# Surrogate-model predictions for possibly hypothetical materials

When rhombohedral AgScO₂(011̄2) on a CdSb-type ZnAs(001) substrate is calculated with ML-r²SCAN+rVV10 with HSE06 band edges, the valence offset (film less substrate) is -2.00 eV.
We ran ML-r²SCAN+rVV10 with HSE06 band edges on P-6m2 WN(0001) on P-3m1 La2O2S(0001) (remark: this method failed a lab check) and found that its electron barrier is 1.08 eV.